Neural-network predictions.

Task: estimate the ML-r2SCAN+U result for V2PdF12 (space group P-1).
Answer: predicted E_gap 1.57 eV

Task: estimate the ML-r²SCAN result for CdK6O4 (space group P6_3mc) (remark: without LO-TO splitting).
Answer: highest optical phonon frequency at Γ 417 cm-1

Task: estimate the ML-r²SCAN result for Ga3AuLa4 (space group P4/mmm).
Answer: plasma energy 3.26 eV

Task: estimate the ML-r²SCAN result for Cd2V2O7 (cadmium pyrovanadate) (space group C2/c) (remark: without LO-TO splitting).
Answer: highest optical phonon frequency at Γ 955 cm-1